{"compound": "ZnGeN₂(100) slab", "space_group": "P4₁2₁2", "method": "ML-r²SCAN", "E_surf [J/m^2]": 1.6}